Estimates, from a fitted model

For each compound: ML-estimated modulus of compression [GPa]; ML-estimated Debye temperature Θ_D [K]; ML-estimated atomic volume Ω [Å^3]
MgAl2Sn2 | 50, 265, 23.8
Ba9Cu7Cl2S15 | 49.0, 252, 24.0
Na2Fe2O3 | 77, 410, 12.34
Zr9Ni2S4 | 131, 337, 18.48
TiFO | 125, 527, 11.23
Si3N0.8As3.2 | 57, 337, 20.2
Cs2Ce(PO4)2 | 39.9, 279, 17.98
Ga0.97Sn0.03 | 60, 276, 19.16
Zr3As2 | 124, 315, 19.68
Sb6RuAu | 78, 213, 25.5
CsErSiO4 | 79, 348, 15.88
Ho9.6Al3.4Ru | 60, 229, 25.6
Ba2AlRuO6 | 145, 455, 12.86
Ge5Cl6 | 11.3, 160, 27.7
CdH2 | 28.4, 243, 12.43
Ga4W | 97, 317, 18.66
Fe3BiS6 (R-3) | 45.6, 266, 20.1
FeAlO2 (P63/mmc) | 175, 619, 10.11
BaCd3F8 | 76, 295, 14.34
TiP3 | 109, 543, 15.22
B0.08C0.92N0.67 | 18.2, 322, 14.59
SmMg7O12 | 144, 651, 10.37
GeO1.96S0.04 | 75, 446, 12.57
Ge5.1Te1.9Pt3 (Im-3m) | 114, 241, 19.79